Compound	Space group	Functional	Elastic anisotropy index Aᵁ
MgCd	Pm-3m	ML-r2SCAN meta-GGA	6
Hf3Mn2NbFe7	I4/mcm	ML-r2SCAN meta-GGA	0.3
MnGa4Ag3	P4/mmm	ML-r2SCAN meta-GGA	2.7
Nb3O3Ni2	Pmmm	ML-r2SCAN meta-GGA	0.6
SrMn3Ge2	P63/mmc	ML-r2SCAN meta-GGA	0.5
Y2CF	P2/m	ML-r2SCAN meta-GGA	0.4
CaCuIn	P-62m	ML-r2SCAN meta-GGA	1.3
SnFeGe	C2	ML-r2SCAN meta-GGA	0.6
BaCaNi3Au4C	R-3	ML-r2SCAN meta-GGA	1.0
Ca3LaGa4	P4/mmm	ML-r2SCAN meta-GGA	1.6
Cu4CoBi4	I-42m	ML-r2SCAN meta-GGA	0.5
Pt3Ge2	R-3c	ML-r2SCAN meta-GGA	0.5